| Compound | Space group | Theory | Surface energy σ [J/m²] |
|---|---|---|---|
| Al3 Sb1 Se3(100) slab | Pnma | ML-r2SCAN+rVV10 | 0.50 |